Every entry in this file is a machine-learned estimate of what the listed functional would return, not a calculated or measured result. Some random noise has been added.

Estimated r2SCAN interfacial segregation energy for an interstitial Nb atom where Hf3Si2 (U3Si2 type) meets Ge(111) (remark: an idealized interface): -3.3 eV.
The entry for an interstitial Zn atom at the boundary between Si(111) and a film of Er (hcp) (remark: an idealized interface) records the estimated r2SCAN segregation energy (best interface site versus semiconductor bulk, negative values favour pile-up) as -2.6 eV.
Note on a substitutional As atom at the interface of Be on Ge(110) (remark: an idealized interface): bulk-to-interface transfer energy (dopant energy at the best interface site minus that in the semiconductor) with estimated r2SCAN is -0.7 eV.
[estimated r2SCAN] The segregation energy (best interface site versus semiconductor bulk, negative values favour pile-up) for an interface between Pt2Sn3 and Si(110) containing substitutional B (remark: an idealized interface) is -0.07 eV.
In the case of the Bi_Si substitutional defect in the interfacial region of Hf5Ge3/SiGe(110) (remark: an idealized interface), the bulk-to-interface segregation energy from estimated r2SCAN is about -1.4 eV.
Q: What is the estimated r2SCAN bulk-to-interface segregation energy for interstitial C at the junction of ZrGe and SiGe(001) (remark: an idealized interface)? A: -2.6 eV.
Evaluating the dopant segregation energy (best interface site relative to the semiconductor interior, negative if the interface is preferred) for an interstitial Mn atom located at the Si(111)/BaGe (relaxed from COD 2311050) boundary (remark: an idealized interface) with estimated r2SCAN gives about -0.8 eV.
At the estimated r2SCAN level, the best-site segregation energy (interface minus semiconductor interior) for one Cr atom in an interstitial position at an interface site in the Na (bcc)/Si(110) stack (remark: an idealized interface) is -1.3 eV.
The value we adopt for the estimated r2SCAN segregation energy (minimum dopant energy over interface sites minus its energy within the semiconductor) of interstitial Ta placed at the La (fcc)-on-Si(001) interface (remark: an idealized interface) is -2.2 eV.
If estimated r2SCAN is used for an extra Cl atom between lattice sites at the YGe/Si(111) interface (remark: an idealized interface), the resulting energy of segregation (dopant at the optimal interface site minus dopant in the semiconductor) is -4.27 eV.
This section concerns Be occupying one Si site located at the Si(111)/Sb boundary (remark: an idealized interface), whose segregation energy (best interface site versus semiconductor bulk, negative values favour pile-up) in estimated r2SCAN is about -0.9 eV.
Modelling an extra B atom between lattice sites placed at the VGe2 (CrSi2 type)-on-Si(111) interface (remark: an idealized interface) with estimated r2SCAN, one finds that the dopant segregation energy (positive if the dopant prefers the semiconductor interior to every interface site) is about -3.7 eV.
In the estimated r2SCAN description of the N interstitial at the junction of Pd and Ge(001) (remark: an idealized interface), the dopant segregation energy is -1.4 eV.
